These calculated values have been blurred a little, so none is exact

C substituting for Ga next to In at a Ga site in wurtzite GaN was studied in approximate HSE06, where its pair binding energy (C_Ga(+2) + In_Ga(0) → C_Ga–In_Ga(+2)) equals 0.54 eV. Within approximate HSE06, Sc on Al's site next to a vacancy of Al in wurtzite AlN (P63mc) (remark: Sc_Al–v_Al can rearrange into a lower defect; v_Al can rearrange into a lower defect) is found to have a binding energy (attraction positive) for Sc_Al(0) + v_Al(0) → Sc_Al–v_Al(0) of 0.19 eV.